To the reader: each result here is what a machine-learned model estimates the named functional would give, not a calculation or measurement. Some random noise has been added.

The surrogate r²SCAN data give the separation energy per unit area (after relaxation, impurity kept on the side that minimizes the energy) for the interface between CuAu(101) and B-ended aluminium diboride-structured NbB2(0001) containing 1.1e15 atoms/cm² of Cl (remark: not checked against measurements) as 0.6 J/m^2.
Checked the surrogate r2SCAN+rVV10 relaxed separation work for a film of NiAl(110) on α-MoB-structured WB(112) with 2.6e14 Zr atoms per square centimetre at the interface (remark: this method has passed no lab check, and failed one on pairs that react) and got 2.56 J/m^2.
The surrogate r²SCAN result for the impurity-modified work of separation of Au(111) on rock salt-structured NbN(001) with an amount of P equivalent to 3/4 ML trapped beneath the film (remark: not checked against measurements) is 0.64 J/m^2.
For a system consisting of the Rh(001)-on-rutile-structured SnO2(110) interface carrying Mg at 5.8 atoms per nm² (remark: not checked against measurements), the surrogate r²SCAN relaxed work of adhesion is 1.6 J/m^2.
Result for a film of Ru(0001) on Si3N4(10-10) (β-silicon nitride type) with C impurities at 1.2e15 cm⁻² at the interface (remark: this method failed its lab check), surrogate r2SCAN+rVV10 level, relaxed adhesion energy (work per area to split the interface, minimized over which surface keeps the impurity): 2.9 J/m^2.
Applied to the Co(0001)/monoclinic tungsten trioxide-structured WO3(001) stack with 2.8e14 O atoms per square centimetre between the layers (remark: this method failed a lab check: a work of adhesion's change between two substrates), surrogate r2SCAN+rVV10 gives the work of separation (relaxed, with the impurity staying on whichever surface gives the lower energy) as about 1.02 J/m^2.
For the interface between Ag(001) and fluorite-structured CoSi2(111) containing a sheet density of 6.1e14 B atoms per cm² (remark: this method has passed no lab check, and failed one on pairs that react), we find the surrogate r2SCAN+rVV10 relaxed adhesion energy (work per area to split the interface, minimized over which surface keeps the impurity) to be 2.17 J/m^2.
